Predictions of a model fitted to DFT (not first-principles results).

We ran ML-r2SCAN on orthorhombic YV$_{11}$Co$_3$Mo$_4$Ru$_2$ (Pmc2$_1$) (remark: without LO-TO splitting) and found that its highest Γ-point phonon frequency is 370 cm⁻¹.
We ran ML-r2SCAN+rVV10 on a neutral Cd vacancy in AgCd2FeSe4 (I-42m) (Cd-rich) and found that its formation energy is 2.98 eV.
We ran ML-r2SCAN+rVV10 with HSE06 band edges on a substitutional Fe impurity at the Se site in monoclinic SbBSeS$_3$ (P2$_1$/c) (remark: further charges may be stable) and found that its E(0/−1) - E$_{VBM}$ is 1.13 eV.
When TaMn2Co2SiPd2 (Fm-3m) is calculated with ML-r2SCAN, the ΔH$_f$ is -0.35 eV per atom.
We ran ML-HSE06 with spin–orbit coupling on the Hg$_x$Cd$_{1-x}$S (x = 0.0625)/MgSe heterojunction on a (001) GaAs substrate (remark: this method failed a lab check) and found that its valence band offset ΔE$_v$ (positive if lower in MgSe) is 0.21 eV.
We ran ML-r2SCAN with HSE06 band edges on a Zr$_2$Ag/CdS(0001) Schottky contact (remark: this method failed a lab check) and found that its n-type Schottky barrier is -0.25 eV.
We ran ML-r2SCAN with HSE06 band edges on antisite Bi on the Y sublattice in orthorhombic YBiO$_3$ (Pnma) (defect formation energy minimized over growth conditions) (remark: further charges may be stable) and found that its defect formation energy E^f for a mid-gap Fermi level is 0.35 eV.
When In2AlAsSe3 (P1) is calculated with ML-r2SCAN+rVV10, the valence-band hole effective mass is 0.74 m0.